Machine-learning estimates, not calculations

ML-predicted HSE06 gives the Sn_Hf–N_O pair in m-hafnia (remark: shallow levels aren't counted) a charge-state transition level (+4/+3) under the CBM of 4.61 eV.